Estimated by a model fitted to DFT

ZnTe in F-43m, interstitial S (S(i)) diffusion, zinc-blende, q=+2 by ML-estimated DFT-HSE06 => migration barrier 0.86 eV
4H-SiC, Mg–B defect pair (Mg(Si)–B(C)) by ML-DFT-HSE06 => association energy for (B(C)–Mg(Si))^× from B(C)^× + Mg(Si)^× (energy released on pairing) 1.4 eV